Estimates for ideal, clean interfaces

| crystal | theory | remark | result |
|---|---|---|---|
| V3Si(110) grown on Ti5Si4(101) | surrogate r²SCAN+rVV10 | - | work of separation per unit area 4.67 J m-2 |
| Pm-3n V3Ge(100) on I4/mmm TiAl3(101) | surrogate r²SCAN+rVV10 | - | work of separation per unit area 3.84 J m-2 |
| NiSb(0001) grown on Ti2O(01-11) | surrogate r²SCAN+rVV10 | - | work of separation per unit area 3.14 J m-2 |
| HfB2(11-20) grown on Be(10-11) | surrogate r²SCAN+rVV10 | - | work of separation per unit area 3.81 J m-2 |
| Cu(111) on rock salt-structured KBr(110) | surrogate r²SCAN+rVV10 | this method failed a lab check: a work of adhesion's change between two substrates | interface separation energy 0.44 J m-2 |
| I41/a SrMoO4(001) on Fm-3m MgS(100) | surrogate r²SCAN+rVV10 | - | work of separation per unit area 0.96 J m-2 |
| Al(111) grown on GaSe(0001) [P63/mmc] | surrogate r²SCAN+rVV10 | this method failed a lab check: work of separation | work of separation per unit area 0.29 J m-2 |
| P-3m1 Ba5Ta4O15(0001) on P-3m1 HfS2(0001) | surrogate r²SCAN+rVV10 | - | work of separation per unit area 0.38 J m-2 |
| P63/mmc MnSb(10-10) on Pnma CsPbBr3(010) | surrogate r²SCAN+rVV10 | this method failed a lab check: work of separation | work of separation per unit area 0.41 J m-2 |
| WB(001) grown on LaS(100) | surrogate r²SCAN+rVV10 | - | work of separation per unit area 2.05 J m-2 |
| Sr2B2O5(101) grown on OsAs2(010) | surrogate r²SCAN+rVV10 | - | work of separation per unit area 0.42 J m-2 |
| Re(0001) on Sn-terminated orthorhombic perovskite-structured SrSnO3(010) | surrogate r²SCAN+rVV10 | this method failed a lab check: a work of adhesion's change between two substrates | interface separation energy 2.36 J m-2 |
| cubic La(110) grown on TiC(100) | surrogate r²SCAN+rVV10 | - | work of separation per unit area 2.2 J m-2 |
| NbPd3(112) grown on Au(100) | surrogate r²SCAN+rVV10 | - | work of separation per unit area 3.14 J m-2 |
| Pbam Ru5Si3(100) on Fddd RuAl2(101) | surrogate r²SCAN+rVV10 | this method failed a lab check: work of separation | work of separation per unit area 4.13 J m-2 |
| FeNi(001) grown on Pb(111) | surrogate r²SCAN+rVV10 | - | work of separation per unit area 2.3 J m-2 |
| β-W(100) grown on Be(10-10) | surrogate r²SCAN+rVV10 | - | work of separation per unit area 4.96 J m-2 |
| Pnma LaScO3(001) on Pnnm RuAs2(010) | surrogate r²SCAN+rVV10 | - | work of separation per unit area 0.99 J m-2 |
| I41/amd Sn(100) on R-3 Ba2BiSbO6(10-14) | surrogate r²SCAN+rVV10 | this method failed a lab check: work of separation | work of separation per unit area 0.84 J m-2 |
| Ni(111) on B-ended VB2(0001) (aluminium diboride structure) | surrogate r²SCAN+rVV10 | this method has passed no lab check, and failed one on pairs that react | interface separation energy 4.89 J m-2 |
| Fm-3m ZrO2(111) on P21/c NdPO4(001) | surrogate r²SCAN+rVV10 | - | work of separation per unit area 1.39 J m-2 |
| Zn(10-10) grown on ZrH2(112) | surrogate r²SCAN+rVV10 | - | work of separation per unit area 2.17 J m-2 |
| P63/mmc Os(0001) on I4/mmm NbPd3(101) | surrogate r²SCAN+rVV10 | - | work of separation per unit area 5.33 J m-2 |
| I4/mcm CoSn2(110) on Fd-3m Si(100) | surrogate r²SCAN+rVV10 | this method failed a lab check: work of separation | work of separation per unit area 2.25 J m-2 |
| NiAs(10-10) grown on KI(100) | surrogate r²SCAN+rVV10 | this method failed a lab check: work of separation | work of separation per unit area 0.26 J m-2 |
| I41/amd WB(001) on P63/mmc AuSn(10-11) | surrogate r²SCAN+rVV10 | - | work of separation per unit area 2.14 J m-2 |
| LiPd(0001) grown on AlN(11-20) | surrogate r²SCAN+rVV10 | this method failed a lab check: work of separation | work of separation per unit area 1.64 J m-2 |
| Nb3Te(110) grown on ZrMo2(110) | surrogate r²SCAN+rVV10 | - | work of separation per unit area 6.26 J m-2 |
| Pm-3m VIr3(110) on I4/mmm In(001) | surrogate r²SCAN+rVV10 | - | work of separation per unit area 3.51 J m-2 |
| CrB(010) grown on CuAl2(101) | surrogate r²SCAN+rVV10 | - | work of separation per unit area 4.06 J m-2 |
| RbTmO2(10-14) grown on BiO2(111) | surrogate r²SCAN+rVV10 | - | work of separation per unit area 1.46 J m-2 |
| Ti(0001) on BaO-terminated cubic perovskite-structured BaSnO3(001) | surrogate r²SCAN+rVV10 | this method failed a lab check: a work of adhesion's change between two substrates | interface separation energy 1.58 J m-2 |